Estimated by a model fitted to DFT

When the tetragonal TiAl(110)/tetragonal TaO₂(100) interface is calculated with ML-estimated r2SCAN+rVV10, the work of separation is 2.24 J/m².
We ran ML-estimated r2SCAN+rVV10 on Fm-3m Rh(110) on P-3m1 Co2AlSi2(0001) and found that its work of separation is 4.85 J/m².
When the orthorhombic CrB(010)/orthorhombic Sn₂S₃(001) interface is calculated with ML-estimated r2SCAN+rVV10 (remark: this method failed a lab check: work of separation), the work of separation is 2.38 J/m².
When the fcc Ag(110)/cubic Cs₂GeF₆(110) interface is calculated with ML-estimated r2SCAN+rVV10 (remark: this method failed a lab check: work of separation), the work of separation is 0.33 J/m².
When Pnma Nb2C(100) on Im-3m Mo(100) is calculated with ML-estimated r2SCAN+rVV10, the work of separation is 5.24 J/m².
When the rhombohedral Bi₄Se₃(0001)/monoclinic V₂O₅(001) interface is calculated with ML-estimated r2SCAN+rVV10 (remark: this method failed a lab check: work of separation), the work of separation is 0.5 J/m².
We ran ML-estimated r2SCAN+rVV10 on the hexagonal Sr(101̄0)/trigonal InSiTe₃(0001) interface (remark: this method failed a lab check: work of separation) and found that its work of separation is 1.41 J/m².
We ran ML-estimated r2SCAN+rVV10 on P6222 TaGe2(0001) on P4/mmm TiAl(101) and found that its work of separation is 3.96 J/m².
When the antiperovskite Ti₃InN(111)/hexagonal NiSb(101̄1) interface is calculated with ML-estimated r2SCAN+rVV10, the work of separation is 3.08 J/m².
When the monoclinic Ni₅Ge₃(100)/half-Heusler YNiSb(110) interface is calculated with ML-estimated r2SCAN+rVV10 (remark: this method failed a lab check: work of separation), the work of separation is 2.6 J/m².
When P-3m1 Ta2C(0001) on Cmcm YGe(001) is calculated with ML-estimated r2SCAN+rVV10, the work of separation is 3.03 J/m².
We ran ML-estimated r2SCAN+rVV10 on Pm-3m Ti3InN(100) on Cmcm Sr2Ta2O7(010) (remark: this method failed a lab check: work of separation) and found that its work of separation is 1.5 J/m².
When Fm-3m NaBr(110) on I4/mmm PbF4(001) is calculated with ML-estimated r2SCAN+rVV10, the work of separation is 0.47 J/m².
We ran ML-estimated r2SCAN+rVV10 on the tetragonal SrHCl(001)/rhombohedral RbLuSe₂(112̄0) interface and found that its work of separation is 0.3 J/m².
When Pm-3m ThTe(110) on P63/mmc Nb2AlC(10-10) is calculated with ML-estimated r2SCAN+rVV10, the work of separation is 1.88 J/m².
When the orthorhombic SiSe₂(110)/tetragonal AgLaOS(001) interface is calculated with ML-estimated r2SCAN+rVV10, the work of separation is 0.52 J/m².
When P4/mcc TaTe4(100) on I4/mmm Ba2ZrO4(001) is calculated with ML-estimated r2SCAN+rVV10 (remark: this method failed a lab check: work of separation), the work of separation is 0.41 J/m².
When F-43m ZnS(100) on Fm-3m RbI(100) is calculated with ML-estimated r2SCAN+rVV10, the work of separation is 0.55 J/m².
When the bcc Nb(110)/rhombohedral LaCuO₂(011̄2) interface is calculated with ML-estimated r2SCAN+rVV10 (remark: this method failed a lab check: work of separation), the work of separation is 2.23 J/m².
We ran ML-estimated r2SCAN+rVV10 on Fm-3m La(100) on R-3m HgIn(01-12) and found that its work of separation is 2.18 J/m².
When P63/mmc Ti(10-10) on P-31c Ti3O(0001) is calculated with ML-estimated r2SCAN+rVV10, the work of separation is 4.34 J/m².
When the α-Ti₃AlC₂(0001)/B2 TbMg(100) interface is calculated with ML-estimated r2SCAN+rVV10, the work of separation is 2.94 J/m².
When the cubic LaZn(110)/tetragonal Ta₂Se(001) interface is calculated with ML-estimated r2SCAN+rVV10, the work of separation is 1.13 J/m².
When the L10 NbIr(110)/tetragonal Pb₂ZrTiO₆(110) [perovskite (100)] interface is calculated with ML-estimated r2SCAN+rVV10 (remark: this method failed a lab check: work of separation), the work of separation is 2.94 J/m².
We ran ML-estimated r2SCAN+rVV10 on I4/mcm Hf2Si(001) on I-42d AgInTe2(001) (remark: this method failed a lab check: work of separation) and found that its work of separation is 2.55 J/m².
We ran ML-estimated r2SCAN+rVV10 on NiAl(110)/Ga₂O₃(100) (β-gallia type) (remark: this method failed a lab check: a work of adhesion's change between two substrates) and found that its work of separation is 0.97 J/m².
We ran ML-estimated r2SCAN+rVV10 on the hexagonal WSe₂(0001)/cubic ZnSe(110) interface and found that its work of separation is 0.26 J/m².
When the bcc Mo(111)/cubic YPd₃(111) interface is calculated with ML-estimated r2SCAN+rVV10, the work of separation is 3.29 J/m².
When the cubic BaSnO₃(100)/cubic GaP(100) interface is calculated with ML-estimated r2SCAN+rVV10, the work of separation is 1.39 J/m².
We ran ML-estimated r2SCAN+rVV10 on the orthorhombic Pt₃Ge₂(100)/orthorhombic Pd₂B(110) interface and found that its work of separation is 2.81 J/m².
When the hexagonal Nb₃Se₄(112̄0)/tetragonal BaTe₂(100) interface is calculated with ML-estimated r2SCAN+rVV10 (remark: this method failed a lab check: work of separation), the work of separation is 0.66 J/m².
When the WC-type ZrTe(101̄1)/orthorhombic Cs₂S₃(110) interface is calculated with ML-estimated r2SCAN+rVV10 (remark: this method failed a lab check: work of separation), the work of separation is 1.21 J/m².